In0.25Ga0.75As0.1875Sb0.8125/In0.8125Al0.0625Ga0.125As0.9375Sb0.0625 heterojunction grown on Zn0.125Cd0.875Se(001) by ML-HSE06+SOC (remark: this method failed a lab check) → ΔEc (In0.8125Al0.0625Ga0.125As0.9375Sb0.0625 relative to In0.25Ga0.75As0.1875Sb0.8125) -0.58 eV
Zn0.9375Mg0.0625S/Ge heterojunction grown on Hg0.125Zn0.875S(001) by ML-HSE06+SOC (remark: this method failed a lab check) → ΔEc (Ge relative to Zn0.9375Mg0.0625S) -0.33 eV
In0.3125Al0.6875As0.1875P0.8125/AlAs0.5625P0.4375 heterojunction grown on AlP0.625Sb0.375(001) by ML-HSE06+SOC (remark: this method failed a lab check) → ΔEc (AlAs0.5625P0.4375 relative to In0.3125Al0.6875As0.1875P0.8125) -0.13 eV
In0.125Ga0.875As0.25Sb0.75/In0.8125Ga0.1875As heterojunction grown on InP(110) by ML-HSE06+SOC (remark: this method failed a lab check) → ΔEc (In0.8125Ga0.1875As relative to In0.125Ga0.875As0.25Sb0.75) -0.67 eV
InAs/In0.5Al0.5As on In0.9375Ga0.0625As(110) by ML-HSE06+SOC (remark: this method failed a lab check) → ΔEc (In0.5Al0.5As relative to InAs) 0.45 eV
Si0.0625Ge0.9375/Al0.8125Ga0.1875As on GaAs(110) by ML-HSE06+SOC (remark: this method failed a lab check) → ΔEc (Al0.8125Ga0.1875As relative to Si0.0625Ge0.9375) 0.13 eV
In0.875Al0.125P/GaAs on GaAs(110) by ML-HSE06+SOC (remark: this method failed a lab check) → ΔEc (GaAs relative to In0.875Al0.125P) -0.03 eV
In0.8125Ga0.1875As/In0.3125Ga0.6875As heterojunction grown on Zn0.375Cd0.625Se(001) by ML-HSE06+SOC (remark: this method failed a lab check) → ΔEc (In0.3125Ga0.6875As relative to In0.8125Ga0.1875As) 0.15 eV
AlAs/In0.125Al0.875P heterojunction grown on GaAs(001) by ML-HSE06+SOC (remark: this method failed a lab check) → ΔEc (In0.125Al0.875P relative to AlAs) -0.32 eV
In0.875Ga0.125As0.5625Sb0.4375/AlAs heterojunction grown on ZnSe0.3125Te0.6875(001) by ML-HSE06+SOC (remark: this method failed a lab check) → ΔEc (AlAs relative to In0.875Ga0.125As0.5625Sb0.4375) 0.54 eV
Si0.84375Ge0.0625Sn0.09375/Ge heterojunction grown on GaAs(110) by ML-HSE06+SOC (remark: this method failed a lab check) → ΔEc (Ge relative to Si0.84375Ge0.0625Sn0.09375) 0.30 eV
In0.9375Ga0.0625As/GaAs0.5Sb0.5 heterojunction grown on InP(001) by ML-HSE06+SOC (remark: this method failed a lab check) → ΔEc (GaAs0.5Sb0.5 relative to In0.9375Ga0.0625As) 0.64 eV
GaAs0.4375Sb0.5625/In0.4375Al0.5625As0.6875Sb0.3125 on GaSb(001) by ML-HSE06+SOC (remark: this method failed a lab check) → ΔEc (In0.4375Al0.5625As0.6875Sb0.3125 relative to GaAs0.4375Sb0.5625) 0.30 eV
Si0.75Ge0.25/Si0.78125Ge0.125Sn0.09375 on Si0.5Ge0.5(001) by ML-HSE06+SOC (remark: this method failed a lab check) → ΔEc (Si0.78125Ge0.125Sn0.09375 relative to Si0.75Ge0.25) 0.10 eV
AlAs0.5P0.5/In0.1875Al0.8125As0.9375Sb0.0625 on InP(001) by ML-HSE06+SOC (remark: this method failed a lab check) → ΔEc (In0.1875Al0.8125As0.9375Sb0.0625 relative to AlAs0.5P0.5) 0.41 eV
In0.125Al0.5625Ga0.3125Sb/InAs heterojunction grown on GaAs0.0625Sb0.9375(001) by ML-HSE06+SOC (remark: this method failed a lab check) → ΔEc (InAs relative to In0.125Al0.5625Ga0.3125Sb) -1.35 eV
Ge/ZnS heterojunction grown on Si0.25Ge0.75(001) by ML-HSE06+SOC (remark: this method failed a lab check) → ΔEc (ZnS relative to Ge) 0.04 eV
Al0.375Ga0.625As0.5625Sb0.4375/GaAs0.4375P0.5625 heterojunction grown on GaAs(001) by ML-HSE06+SOC (remark: this method failed a lab check) → ΔEc (GaAs0.4375P0.5625 relative to Al0.375Ga0.625As0.5625Sb0.4375) -0.06 eV
MgS/GaP on GaAs(001) by ML-HSE06+SOC (remark: this method failed a lab check) → ΔEc (GaP relative to MgS) -0.52 eV
ZnO/In0.25Al0.5Ga0.25N heterojunction grown on ZnO(10−10) by ML-HSE06+SOC (remark: this method failed a lab check) → ΔEc (In0.25Al0.5Ga0.25N relative to ZnO) 0.21 eV
AlAs0.875Sb0.125/Al0.75Ga0.25As0.0625P0.9375 heterojunction grown on InP(001) by ML-HSE06+SOC (remark: this method failed a lab check) → ΔEc (Al0.75Ga0.25As0.0625P0.9375 relative to AlAs0.875Sb0.125) -0.31 eV
CdTe/Hg0.4375Cd0.5625Te heterojunction grown on GaSb(110) by ML-HSE06+SOC (remark: this method failed a lab check) → ΔEc (Hg0.4375Cd0.5625Te relative to CdTe) -0.45 eV
Zn0.3125Cd0.6875Se/Al0.125Ga0.875As0.6875Sb0.3125 heterojunction grown on Zn0.25Cd0.75Se(001) by ML-HSE06+SOC (remark: this method failed a lab check) → ΔEc (Al0.125Ga0.875As0.6875Sb0.3125 relative to Zn0.3125Cd0.6875Se) 0.25 eV
Si0.96875Ge0.03125/Ge heterojunction grown on Si0.09375Ge0.90625(001) by ML-HSE06+SOC (remark: this method failed a lab check) → ΔEc (Ge relative to Si0.96875Ge0.03125) 0.73 eV